Output of a DFT surrogate (not calculations).

crystal	symmetry	system	functional	result
tetragonal As1 F1 Mn1 Ra1	P4/nmm, tetragonal	at 300 kelvin	ML-r²SCAN	isotopically pure lattice thermal conductivity 5 W/m·K
orthorhombic As1 Hf1 K1 O5	Pna2₁, orthorhombic	at 300 kelvin	ML-r²SCAN	isotopically pure lattice thermal conductivity 1.2 W/m·K
PbCl2-type strontium fluoride	-	at 300 kelvin	ML-r²SCAN	isotopically pure lattice thermal conductivity 2.6 W/m·K
trigonal Ca1 Mn1 O6 Rh1	P3̄1c, trigonal	at 300 kelvin	ML-r2SCAN+U	isotopically pure lattice thermal conductivity 9 W/m·K
monoclinic La2 O6 Sc1 Y1	P2₁/c, monoclinic	temperature: 300	ML-r²SCAN	κ_L (avg., isotopically pure, 300 K, r2SCAN-BTE) 2.8 W/m·K
Sr5Si2N6	C2/c	-	ML-r²SCAN	κ_L (avg., isotopically pure, 300 K, r2SCAN-BTE) 1.7 W/m·K
monoclinic Ba3 O9 V1 Zr2	C2/m, monoclinic	at 300 kelvin	ML-r2SCAN+U	isotopically pure lattice thermal conductivity 5 W/m·K
monoclinic Ni1 P4 Si3	Cm, monoclinic	-	ML-r2SCAN+rVV10	κ_L (avg., isotopically pure, 300 K, r2SCAN-BTE) 39 W/m·K
tetragonal Ca3 Ga2 N4	I4₁/acd, tetragonal	at 300 kelvin	ML-r²SCAN	isotopically pure lattice thermal conductivity 3.1 W/m·K
monoclinic La1 S6 Sc3	C2, monoclinic	temperature: 300	ML-r²SCAN	κ_L (avg., isotopically pure, 300 K, r2SCAN-BTE) 2.4 W/m·K
tetragonal ordered In₂Al₂Ge₀.₅Si₀.₅Te₄	P4̄, tetragonal	temperature: 300	ML-r2SCAN+rVV10	κ_L (avg., isotopically pure, 300 K, r2SCAN-BTE) 4 W/m·K
cubic ordered Mg₀.₇₅Cd₀.₂₅Se	P4̄3m, cubic	-	ML-r2SCAN+rVV10	κ_L (avg., isotopically pure, 300 K, r2SCAN-BTE) 9 W/m·K
orthorhombic Cs1 In7 S9	Pmmn, orthorhombic	-	ML-r2SCAN+rVV10	κ_L (avg., isotopically pure, 300 K, r2SCAN-BTE) 1.0 W/m·K
orthorhombic ordered ZnSn₀.₅Ge₀.₅N₂	Pmn2₁, orthorhombic	at 300 kelvin	ML-r²SCAN	isotopically pure lattice thermal conductivity 51 W/m·K
tetragonal I1 Nd2 O4 Y1	P4/mmm, tetragonal	at 300 kelvin	ML-r²SCAN	isotopically pure lattice thermal conductivity 6 W/m·K
RbNaScPWS8	P1	-	ML-r2SCAN+rVV10	κ_L (avg., isotopically pure, 300 K, r2SCAN-BTE) 0.5 W/m·K
NaInMo2O8	P-1	at 300 K	ML-r²SCAN	isotopically pure lattice thermal conductivity 1.3 W/m·K
pyrochlore Ho₂Mn₂O₇	-	at 300 kelvin	ML-r2SCAN+U	isotopically pure lattice thermal conductivity 5 W/m·K
triclinic B2 Ba2 O10 Pd1 Te1	P1̄, triclinic	-	ML-r2SCAN+rVV10	κ_L (avg., isotopically pure, 300 K, r2SCAN-BTE) 3.1 W/m·K
BaGeW3SeO15	P-1	at 300 K	ML-r²SCAN	isotopically pure lattice thermal conductivity 2.4 W/m·K
orthorhombic Ba1 Cs2 Te5 Zn1	Cccm, orthorhombic	at 300 kelvin	ML-r2SCAN+rVV10	isotopically pure lattice thermal conductivity 0.5 W/m·K
rhombohedral Co1 O6 Sb2 Sn1	R3̄, rhombohedral	at 300 kelvin	ML-r2SCAN+U	isotopically pure lattice thermal conductivity 3.2 W/m·K
triclinic Be8 K5 O11 Rb1	P1̄, triclinic	at 300 kelvin	ML-r²SCAN	isotopically pure lattice thermal conductivity 1.4 W/m·K
hexagonal Al1 Bi3 S6	P6₃22, hexagonal	temperature: 300	ML-r²SCAN	κ_L (avg., isotopically pure, 300 K, r2SCAN-BTE) 1.1 W/m·K
KLa4HgClO11	Pmm2	-	ML-r²SCAN	κ_L (avg., isotopically pure, 300 K, r2SCAN-BTE) 2.1 W/m·K
orthorhombic H3 O9 P3 Sc2	Pnma, orthorhombic	at 300 kelvin	ML-r²SCAN	isotopically pure lattice thermal conductivity 1.8 W/m·K
Li2WO4·H2O	P21	at 300 K	ML-r²SCAN	isotopically pure lattice thermal conductivity 2.6 W/m·K
rhombohedral Ra4 Se5 Zn1	R3̄m, rhombohedral	temperature: 300	ML-r²SCAN	κ_L (avg., isotopically pure, 300 K, r2SCAN-BTE) 1.0 W/m·K
monoclinic Ag6 Ba2 Cd3 Pd2 Se10	P2₁/c, monoclinic	-	ML-r2SCAN+rVV10	κ_L (avg., isotopically pure, 300 K, r2SCAN-BTE) 0.4 W/m·K
monoclinic F6 Pb1 Te1	P2₁/c, monoclinic	at 300 kelvin	ML-r²SCAN	isotopically pure lattice thermal conductivity 0.8 W/m·K
Ba2Hf3O8	C2/m	at 300 K	ML-r²SCAN	isotopically pure lattice thermal conductivity 5 W/m·K
C2H6BF4N5	P-1	at 300 K	ML-r2SCAN+rVV10	isotopically pure lattice thermal conductivity 2.0 W/m·K